Estimates for ideal, clean interfaces

Crystal	Theory	Remark	Interface separation energy [J/m^2]
P63/mmc Nd(0001) on C2/m MgV2O6(001)	ML-estimated r2SCAN+rVV10	this method failed a lab check: work of separation	2.11
P4/nmm WO3(001) on Pca21 CoAsS(010)	ML-estimated r2SCAN+rVV10	-	0.89
I4/m Nb21S8(100) on Pnma IrSi(101)	ML-estimated r2SCAN+rVV10	-	3.61
cubic TaIr3(100) on a rhombohedral Ni3S2(01-12) substrate	ML-estimated r2SCAN+rVV10	-	4.12
face-centered cubic Pd(100) on an orthorhombic ScAlO3(100) substrate	ML-estimated r2SCAN+rVV10	this method failed a lab check: work of separation	1.51
cubic PtSn2(111) on a tetragonal Pt2Si(101) substrate	ML-estimated r2SCAN+rVV10	-	1.8
Pmn21 Cu2HgSiSe4(010) on Fm-3m SnTe(111)	ML-estimated r2SCAN+rVV10	-	0.32
B2 TmTl(100) on a tetragonal SrHCl(001) substrate	ML-estimated r2SCAN+rVV10	this method failed a lab check: work of separation	0.61
delafossite PtCoO2(01-12) on a rhombohedral GeTe(11-20) substrate	ML-estimated r2SCAN+rVV10	this method failed a lab check: work of separation	1.18
trigonal Te(10-10) on a tetragonal AgInSe2(101) substrate	ML-estimated r2SCAN+rVV10	-	0.32
orthorhombic Ni2Si(100) on a face-centered cubic Al(111) substrate	ML-estimated r2SCAN+rVV10	-	3.55
P6/mmm LaGa2(10-12) on Cmcm YGe3(010)	ML-estimated r2SCAN+rVV10	-	2.28